GaSb0.3125As0.6875/In0.0625Al0.5625Ga0.375As0.375Sb0.625 heterojunction, coherently strained to (001)-oriented InP by ML-HSE06 with spin–orbit coupling (remark: this method failed a lab check) -> electron barrier from the first layer into the second 0.7 eV
indium phosphide/CdTe0.0625S0.9375 heterojunction, coherently strained to (110)-oriented CdS by ML-HSE06 with spin–orbit coupling (remark: this method failed a lab check) -> electron barrier from the first layer into the second -0.2 eV
GaP0.0625As0.9375/In0.3125Ga0.6875As0.125P0.875 heterojunction, coherently strained to (001)-oriented In0.82Al0.18As by ML-HSE06 with spin–orbit coupling (remark: this method failed a lab check) -> electron barrier from the first layer into the second 0.3 eV
silicon/Ge0.625Si0.375 heterojunction, coherently strained to (001)-oriented Si0.375Ge0.625 by ML-HSE06 with spin–orbit coupling (remark: this method failed a lab check) -> electron barrier from the first layer into the second 0.6 eV